Properties predicted by machine learning for possibly hypothetical materials (not simulated directly).

- RbCOCl₄H (P-1, triclinic), (01-1) facet, from the bulk band edges: ML-HSE06 hybrid DFT VBM depth below vacuum 7.43 eV
- single-layer antimonene supported on zinc (0001): ML-r2SCAN+rVV10 with HSE06 band edges (remark: this method failed a lab check) Schottky barrier Φ_n 0.71 eV